Estimates for ideal, clean interfaces

{"compound": "Fm-3m HfC(100) on Pn-3m SiC2N4(100)", "method": "estimated r²SCAN+rVV10", "remark": "this method failed a lab check: work of separation", "work of interfacial separation [J m⁻²]": 1.19}
{"compound": "CuPd(110)–CoSi₂(111) interface", "method": "estimated r²SCAN+rVV10", "remark": "this method has passed no lab check, and failed one on pairs that react", "work of separation (WoS) [J m⁻²]": 3.69}
{"compound": "cubic KBr(100)/rhombohedral KErTe₂(101̄4) junction", "method": "estimated r²SCAN+rVV10", "work of interfacial separation [J m⁻²]": 0.48}
{"compound": "hexagonal Ta₂AlC(0001)/cubic Mo₃Ga(100) junction", "method": "estimated r²SCAN+rVV10", "work of interfacial separation [J m⁻²]": 4.96}
{"compound": "CoAl(110) on Y2SiO5(001) (X2 oxyorthosilicate structure)", "method": "estimated r²SCAN+rVV10", "remark": "this method failed a lab check: a work of adhesion's change between two substrates", "work of separation (WoS) [J m⁻²]": 1.13}
{"compound": "P63/mcm Zr5Al3C(10-11) on R-3m RbTbS2(10-14)", "method": "estimated r²SCAN+rVV10", "remark": "this method failed a lab check: work of separation", "work of interfacial separation [J m⁻²]": 1.48}
{"compound": "tetragonal SnO₂(100)/cubic CdF₂(110) junction", "method": "estimated r²SCAN+rVV10", "work of interfacial separation [J m⁻²]": 1.33}
{"compound": "antifluorite K₂S(111)/tetragonal BaTe₃(101) junction", "method": "estimated r²SCAN+rVV10", "work of interfacial separation [J m⁻²]": 0.32}
{"compound": "TiAl(101)–N-terminated tungsten carbide-structured TaN(101̄2) interface", "method": "estimated r²SCAN+rVV10", "remark": "this method has passed no lab check, and failed one on pairs that react", "work of separation (WoS) [J m⁻²]": 3.89}
{"compound": "hexagonal LaGa₂(0001)/SiC(110) (F4̄3m) junction", "method": "estimated r²SCAN+rVV10", "remark": "this method failed a lab check: work of separation", "work of interfacial separation [J m⁻²]": 2.65}
{"compound": "P6/mmm LaGa2(0001) on Pnma Ni3B(010)", "method": "estimated r²SCAN+rVV10", "work of interfacial separation [J m⁻²]": 3.82}
{"compound": "P-AuBr(001)/half-Heusler TaRuSb(110) junction", "method": "estimated r²SCAN+rVV10", "work of interfacial separation [J m⁻²]": 1.49}
{"compound": "Cmcm LaRh(001) on Cmce BaB2Se6(001)", "method": "estimated r²SCAN+rVV10", "remark": "this method failed a lab check: work of separation", "work of interfacial separation [J m⁻²]": 1.88}
{"compound": "Pt₃Sn(111)–B-terminated ZrB₂(0001) interface", "method": "estimated r²SCAN+rVV10", "remark": "this method has passed no lab check, and failed one on pairs that react", "work of separation (WoS) [J m⁻²]": 3.66}
{"compound": "Fddd TiGe2(010) on P63/mmc Re(10-10)", "method": "estimated r²SCAN+rVV10", "work of interfacial separation [J m⁻²]": 3.7}
{"compound": "tetragonal YB₄(100)/bcc Mo(110) junction", "method": "estimated r²SCAN+rVV10", "work of interfacial separation [J m⁻²]": 3.13}